Values estimated by a neural network for possibly hypothetical materials (not simulated directly).

ML-DFT (r2SCAN) gives Sr$_{3}$LaBiW$_{2}$O$_{16}$ [C2/c, monoclinic] an estimated band gap of 2.3 eV.

ML-r2SCAN+rVV10 with HSE06 band edges gives cubic TaN (100) on top of cubic RuSi (110) (remark: this method failed a lab check) an electron barrier of 0.5 eV.

ML-hybrid DFT (HSE06) predicts that melt-quenched amorphous SiSrTiON (28.3 at.% Si, 3.9 at.% Sr, 3.2 at.% Ti, 60.1 at.% O and 4.5 at.% N) (remark: a learned potential made the glass) has an estimated gap with tail states of 4.0 eV.

ML-r2SCAN+rVV10 gives the terbium cobalt telluride Tb$_{6}$CoTe$_{2}$ [Pmc2$_{1}$, orthorhombic] a plasma frequency of 1.6 eV.

ML-DFT (r2SCAN) predicts that Ca8Zn3CoCu4Rh5 [P1] has a shear modulus of 28 GPa.

ML-r2SCAN with HSE06 band edges gives an Al$_{i}$ center in copper vanadium oxide CuVO$_{3}$ [R-3, rhombohedral] (under the most favorable growth conditions for the defect) (remark: further charges may be stable) a formation energy with Fermi level in mid gap of 2.6 eV.

ML-r2SCAN and HSE06 predicts that the lanthanum copper zirconium sulfide La$_{2}$CuZrS$_{6}$ [P1, triclinic] has an electronic permittivity of 7.7.

ML-DFT (r2SCAN) gives amorphous SiO$_{2}$/HfO$_{2}$ with a mixed-oxide dipole layer (75% Nb, 25% Th) (remark: a learned potential made the glass; this method failed a lab check; the HfO2 is largely crystalline) a threshold shift of -0.20 V.

an ML model of a dielectric-dependent hybrid with spin–orbit coupling gives the interface of LaInO$_{3}$ with PbHf$_{0.5}$Ge$_{0.5}$O$_{3}$ grown on CaZr$_{0.75}$Ti$_{0.25}$O$_{3}$(001) (remark: this method failed a lab check) a hole barrier from the first layer into the second of -0.5 eV.

ML-r2SCAN+D3 predicts that melt-quenched amorphous Te-Sb-Ge (21 at.% Sb and 20 at.% Ge, balance Te) (remark: a learned potential made the glass) has an estimated gap without tail states of 0.9 eV.

ML-r2SCAN+rVV10 predicts that a Cu$_{3}$Au (111) contact to 1L MoTe$_{2}$ has a unrelaxed work of separation of 0.9 J/m².

ML-DFT (r2SCAN) predicts that the sodium cadmium telluride Na$_{3}$CdTe$_{2}$ [I4$_{1}$32, cubic] has an electron effective mass of 0.4 m_e.

ML-DFT (r2SCAN) gives rhodium containing dissolved selenium at 600 kelvin a free energy of segregation to grain boundaries of -1.1 eV.

ML-r2SCAN+U predicts that CoV3(PO4)6 [P1] (remark: without LO-TO splitting) has a highest zone-center phonon of 1248 cm-1.

ML-DFT (r2SCAN) gives PAgSn(110) [F-43m, cubic] a surface energy of 0.3 J/m2.

ML-r2SCAN+rVV10 gives bilayer WAg2S4 (remark: this method failed a lab check) a work of separation of 0.24 J/m².

ML-r2SCAN+rVV10 gives Pnma PtSi(100) on R-3c PrAlO3(01-12) (remark: this method failed a lab check) a work of separation of 2.0 J/m².

ML-r2SCAN+U predicts that the lutetium lanthanum manganese oxide LuLa$_{8}$Mn$_{7}$O$_{24}$ [P-1, triclinic] has a shear modulus of 68 GPa.

ML-DFT (r2SCAN) predicts that a (10-10) slab of lanthanum zinc phosphide LaZn$_{3}$P$_{3}$ [P-3m1, trigonal] has a surface energy of 0.6 J/m2.

ML-r2SCAN+rVV10 predicts that an Al (110) contact to 1L SnS$_{2}$ has a unrelaxed work of separation of 7.6 J/m².

ML-RPBE gives a (0001) slab of lanthanum yttrium protactinium carbide LaY$_{3}$Pa$_{4}$C$_{8}$ [R-3m, rhombohedral] an adsorption energy of N by RPBE of -1.1 eV.

ML-hybrid DFT (HSE06) predicts that Ta on Mo's site in MoSe2 [R3m] (remark: further charges may be stable) has a transition level above valence band (0/-1) of 0.1 eV.

ML-DFT (r2SCAN) gives a (120) slab of zirconium tantalum carbide Zr$_{3}$TaC$_{4}$ [C2/m, monoclinic] a work function of 3.5 eV.

ML-r2SCAN+rVV10 with HSE06 band edges gives trigonal Ag$_{2}$F (01-11) on top of monoclinic Ag$_{2}$ZnSiO$_{4}$ (010) (remark: this method failed a lab check) an electron barrier of 0.5 eV.

ML-r2SCAN+rVV10 with HSE06 band edges gives a tetragonal Ga$_{2}$AsP (112) [zincblende (110)]/cubic CdS (110) stack a valence offset (film less substrate) of 1.3 eV.

ML-DFT (r2SCAN) predicts that a (001) slab of cobalt manganese oxide Co$_{2}$MnO$_{4}$ [Fddd, orthorhombic] has a surface energy of 1.0 J/m2.

ML-DFT (r2SCAN) predicts that CaZn$_{3}$Cu$_{2}$Mo$_{3}$Pt$_{3}$O$_{20}$ [Cm, monoclinic] has a shear modulus of 40 GPa.

ML-DFT (r2SCAN) gives Y$_{3}$Ta$_{3}$Zn$_{3}$Ag$_{2}$Mo$_{4}$ [P3m1, trigonal] a shear modulus of 48 GPa.

ML-r2SCAN+rVV10 with HSE06 band edges predicts that a Co (10-10) contact to 1L PdSe$_{2}$ (remark: this method failed a lab check) has an electron barrier of 1.1 eV.

ML-r2SCAN+rVV10 gives TiAl(101) on HfO2(101) (tetragonal zirconia structure) (remark: this method failed a lab check) a work of separation of 1.7 J/m².

ML-DD-r2SCANH with spin-orbit coupling predicts that Ba3CaSe4 [Pm-3m] has an estimated band gap of 3.2 eV.

ML-r2SCAN with HSE06 band edges predicts that a Ni$_{O}$ center in calcium tin oxide Ca$_{2}$SnO$_{4}$ [I4/mmm, tetragonal] (remark: further charges may be stable) has a transition level above valence band (0/-1) of 3.2 eV.